Estimated by a model fitted to DFT

When W on Hf's site next to interstitial vanadium (V, which isn't a vacancy) in monoclinic HfO2 (space group P21/c) is calculated with ML-estimated HSE06 hybrid DFT (remark: shallow levels aren't counted), the (5+/4+) defect level above the top of the valence band is 2.02 eV.